MgSc2O4 [P4/nbm]
functional: ML-r2SCAN meta-GGA
remark: without LO-TO splitting
highest zone-center phonon: 681 cm⁻¹

LiS<sub>2</sub>Y [P-3m1]
functional: ML-r2SCAN meta-GGA
remark: without LO-TO splitting
highest zone-center phonon: 342 cm⁻¹

C<sub>2</sub>Nd<sub>24</sub>O<sub>35</sub> [P-1]
functional: ML-r2SCAN meta-GGA
remark: without LO-TO splitting
highest zone-center phonon: 1027 cm⁻¹

LiLu<sub>3</sub>O<sub>7</sub> [Amm2]
functional: ML-r2SCAN meta-GGA
remark: without LO-TO splitting
highest zone-center phonon: 1005 cm⁻¹

Ge<sub>2</sub>RhSr<sub>2</sub> [C2/m]
functional: ML-r2SCAN meta-GGA
remark: without LO-TO splitting
highest zone-center phonon: 225 cm⁻¹

CoN<sub>5</sub>Ti<sub>2</sub>W [P1]
functional: ML-r2SCAN meta-GGA
remark: without LO-TO splitting
highest zone-center phonon: 772 cm⁻¹

C<sub>12</sub>H<sub>10</sub>Cl<sub>3</sub>NO<sub>3</sub>S [P2<sub>1</sub>/m]
functional: ML-r2SCAN+rVV10
remark: without LO-TO splitting
highest zone-center phonon: 3249 cm⁻¹

BaCaY2S5 [P21/m]
functional: ML-r2SCANh
remark: without LO-TO splitting
highest zone-center phonon: 350 cm⁻¹

Rb3Ru2O6 [R3]
functional: ML-PBEsol+U
remark: without LO-TO splitting
highest zone-center phonon: 734 cm⁻¹

ordered CuGaTe<sub>0.5</sub>Se<sub>1.5</sub> [C2]
functional: ML-r2SCANh
remark: without LO-TO splitting
highest zone-center phonon: 241 cm⁻¹

Mn2AlGe2 [P21/m]
functional: ML-r2SCAN meta-GGA
remark: without LO-TO splitting
highest zone-center phonon: 331 cm⁻¹

Cu<sub>4</sub>Mo<sub>5</sub>Po<sub>17</sub> [P-1]
functional: ML-r2SCAN meta-GGA
remark: without LO-TO splitting
highest zone-center phonon: 246 cm⁻¹